Values estimated by a neural network for possibly hypothetical materials (not calculations):

monoclinic K2CeBiSe4(001) surface (space group P2/m), from the bulk band edges; ML-hybrid DFT (HSE06); ionisation energy: 2.81 eV
orthorhombic Ba2La2Se5 (space group Pnma); ML-r2SCAN+D4; shear elastic modulus: 21.6 GPa
tetragonal NaBiO2 (space group I41/amd); ML-r2SCANh; E_f: -1.41 eV/atom
monoclinic SrCa2Si6Au15 (space group C2/m); ML-DFT (r2SCAN); estimated bandgap: 0.00 eV